Task: estimate the ML-r2SCAN result for melt-quenched amorphous Zr0.52B0.22Ta0.15Fe0.11 (remark: a learned potential made the glass).
Answer: ΔE_form -0.08 eV per atom

Q: What does ML-r2SCAN+rVV10 give for amorphous Ti56Pb44 oxide (remark: a learned potential made the glass)?
A: The ΔE_form is -2.63 eV per atom.

Task: estimate the ML-r2SCAN+rVV10 result for glassy Hf0.52La0.23Zr0.17Ba0.08O1.81 (remark: a learned potential made the glass).
Answer: ΔE_form -3.72 eV per atom

Task: estimate the ML-r2SCAN result for melt-quenched amorphous Co0.74Mg0.2B0.06 (remark: a learned potential made the glass).
Answer: ΔE_form 0.09 eV per atom

Q: What does ML-r2SCAN+rVV10 give for amorphous Sn43In39Zn18 oxide (remark: a learned potential made the glass)?
A: The ΔE_form is -1.74 eV per atom.

Task: estimate the ML-r2SCAN result for melt-quenched amorphous Co0.61Al0.26Fe0.13 (remark: a learned potential made the glass).
Answer: ΔE_form -0.10 eV per atom

Task: estimate the ML-r2SCAN+rVV10 result for amorphous La33Zr30Hf19Fe18 oxide (remark: a learned potential made the glass).
Answer: ΔE_form -3.52 eV per atom

Task: estimate the ML-r2SCAN+rVV10 result for glassy Si0.68Sr0.18Al0.14O1.75 (remark: a learned potential made the glass).
Answer: ΔE_form -3.10 eV per atom